Estimated by a model fitted to DFT

[ML-predicted r2SCAN+rVV10] film of NdHg(110) [Pm-3m] on NbN(10-11) [P-6m2]: ideal work of separation (W_sep) = 2.7 J/m²
[ML-predicted r2SCAN+rVV10] film of MoB(001) [I41/amd] on AlO2H(100) [Pnma] (remark: this method failed a lab check: work of separation): ideal work of separation (W_sep) = 0.4 J/m²
[ML-predicted r2SCAN+rVV10] film of TlBr(110) [Pm-3m] on InGaP2(112) [P-4m2] [zincblende (110)]: ideal work of separation (W_sep) = 0.6 J/m²
[ML-predicted r2SCAN+rVV10] Immm V3B4(001) on Pm-3m Ni3Si(110): ideal work of separation (W_sep) = 5.4 J/m²
[ML-predicted r2SCAN+rVV10] Pm-3m FeCo(110) on P-3m1 SrZn2As2(10-11) (remark: this method failed a lab check: work of separation): ideal work of separation (W_sep) = 1.7 J/m²
[ML-predicted r2SCAN+rVV10] P63/mmc Hf2S(0001) on Pm-3m Pd3Sn(100): ideal work of separation (W_sep) = 5.1 J/m²
[ML-predicted r2SCAN+rVV10] film of PrMg(111) [Pm-3m] on Ni3S2(10-11) [R32]: ideal work of separation (W_sep) = 2.9 J/m²
[ML-predicted r2SCAN+rVV10] P6222 NbGe2(10-11) on Pm-3m YbPd(110): ideal work of separation (W_sep) = 2.6 J/m²